Estimates, from a fitted model

# ML-estimated E_g [electron volts]
Y2.4La1.6Ge3O12 (P-1): 5.1
Bi6Pb4S13: 0.9
ordered EuSe0.5S0.5 (R-3m): 1.8
Cs0.15Tl0.85Cd3As2Cl3 (Pbcm): 2.1
CdAs4: 0.71
AgGa0.95Al0.05O2: 2.6
Rb4CuBi2H12: 2.0
Mg1.78Hg0.22GeSe4: 2.1
Bi13Se17Br3: 0.71
NaGaS1.3Se0.7: 3.1
Al0.75Mn0.25N (P6_3mc): 3.4
Ag2GeO3 (silver metagermanate) (Cmc2_1): 1.9
Ti0.92V0.08O2: 3.0
Sr3Y4V2Cu2O16: 2.1
Rb3Ir2Br2.25Cl6.75: 2.1
P2RbSbSe6 (P21): 2.2
La3CuSn0.31Ge0.69Se7: 1.9
Cs6CeCdTe6: 2.1
In3.98As0.02SnSe7: 1.7
RbCaI3: 5.0
TlTbSe2: 1.4
KSbTe2: 0.50
FeS3 (iron trisulfide): 1.1
Tl2S3: 1.7